Surrogate-model predictions

| formula | space group | case | theory | remark | result |
|---|---|---|---|---|---|
| InGaZnO4 | P2/m | La on Zn's site next to a vacancy of Ga, an ordered alloy | ML-predicted HSE06 hybrid DFT | shallow levels aren't counted | charge-state transition level (+/-) referenced to the VBM 1.43 eV |
| beta-Ga2O3 | #12 | silicon replacing oxygen adjacent to iron replacing gallium (Si_O–Fe_Ga) | ML-estimated HSE06 hybrid DFT | shallow levels aren't counted | charge-state transition level (5+/4+) referenced to the VBM 1.02 eV |
| bixbyite Y2O3 | - | vanadium interstitial adjacent to titanium replacing yttrium | ML-HSE06 hybrid DFT | shallow levels aren't counted | charge-state transition level (2+/+) referenced to the VBM 3.43 eV |
| diamond cubic Si | Fd-3m | Co on Si's site next to interstitial O | surrogate HSE06 hybrid DFT | shallow levels aren't counted | charge-state transition level (0/-) referenced to the VBM 0.9 eV |
| 4H-SiC | - | sodium replacing carbon adjacent to boron replacing carbon (Na_C–B_C) | ML-predicted HSE06 hybrid DFT | shallow levels aren't counted | charge-state transition level (-/2-) referenced to the VBM 2.02 eV |
| hexagonal La2O3 | #164 | beryllium interstitial adjacent to nitrogen replacing oxygen (Be_i–N_O) | ML-estimated HSE06 hybrid DFT | shallow levels aren't counted | charge-state transition level (7+/6+) referenced to the VBM 0.9 eV |
| corundum (Al2O3) | - | hydrogen interstitial adjacent to tungsten replacing aluminum (H_i–W_Al) | ML-HSE06 hybrid DFT | shallow levels aren't counted | charge-state transition level (0/-) referenced to the VBM 5.97 eV |
| alpha-quartz SiO2 | - | sulfur replacing oxygen adjacent to arsenic replacing oxygen (S_O–As_O) | ML-HSE06 hybrid DFT | shallow levels aren't counted | charge-state transition level (0/-) referenced to the VBM 4.19 eV |
| diamond-cubic Ge | - | vanadium interstitial adjacent to oxygen at a substitutional site | ML-HSE06 hybrid DFT | shallow levels aren't counted | charge-state transition level (0/-) referenced to the VBM 0.56 eV |
| zinc-blende SiGe | #216 | nitrogen interstitial adjacent to aluminum replacing silicon (N_i–Al_Si), an ordered alloy | ML-estimated HSE06 hybrid DFT | shallow levels aren't counted | charge-state transition level (0/-) referenced to the VBM 0.64 eV |
| ferroelectric orthorhombic HfO2 | - | hafnium interstitial adjacent to manganese replacing hafnium (Hf_i–Mn_Hf) | ML-predicted HSE06 hybrid DFT | shallow levels aren't counted | charge-state transition level (4-/5-) referenced to the VBM 5.78 eV |
| rutile SnO2 | #136 | tellurium replacing oxygen adjacent to hafnium replacing tin (Te_O–Hf_Sn) | surrogate HSE06 hybrid DFT | shallow levels aren't counted | charge-state transition level (6+/4+) referenced to the VBM 0.45 eV |
| wurtzite GaN | P63mc | Mg on Ga's site next to Y on Ga's site | ML-estimated HSE06 hybrid DFT | shallow levels aren't counted | charge-state transition level (0/-) referenced to the VBM 0.21 eV |
| B4 ZnO | - | hydrogen interstitial adjacent to the iron interstitial (H_i–Fe_i) | estimated HSE06 hybrid DFT | shallow levels aren't counted | charge-state transition level (3+/2+) referenced to the VBM 0.84 eV |
| c-In2O3 | - | phosphorus replacing indium adjacent to beryllium replacing indium (P_In–Be_In) | ML-estimated HSE06 hybrid DFT | shallow levels aren't counted | charge-state transition level (2+/+) referenced to the VBM 0.78 eV |
| rhombohedral perovskite LaAlO3 | - | antisite lanthanum on the oxygen sublattice adjacent to carbon replacing aluminum (La_O–C_Al) | estimated HSE06 hybrid DFT | shallow levels aren't counted | charge-state transition level (6+/4+) referenced to the VBM 1.97 eV |
| monoclinic ZrO2 | - | iron interstitial adjacent to indium replacing zirconium (Fe_i–In_Zr) | ML-HSE06 hybrid DFT | shallow levels aren't counted | charge-state transition level (+/0) referenced to the VBM 2.52 eV |
| wurtzite BeO | - | yttrium replacing beryllium adjacent to arsenic replacing oxygen (Y_Be–As_O) | ML-estimated HSE06 hybrid DFT | shallow levels aren't counted | charge-state transition level (+/0) referenced to the VBM 3.13 eV |
| tetragonal HfSiO4 | #141 | iron replacing hafnium adjacent to beryllium replacing silicon (Fe_Hf–Be_Si) | surrogate HSE06 hybrid DFT | shallow levels aren't counted | charge-state transition level (2+/+) referenced to the VBM 0.24 eV |
| alpha-quartz GeO2 | #152 | yttrium replacing germanium adjacent to magnesium replacing germanium (Y_Ge–Mg_Ge) | ML-estimated HSE06 hybrid DFT | shallow levels aren't counted | charge-state transition level (-/2-) referenced to the VBM 3.83 eV |
| wurtzite AlN | - | tantalum replacing aluminum adjacent to tantalum replacing aluminum (Ta_Al–Ta_Al) | estimated HSE06 hybrid DFT | shallow levels aren't counted | charge-state transition level (0/-) referenced to the VBM 5.16 eV |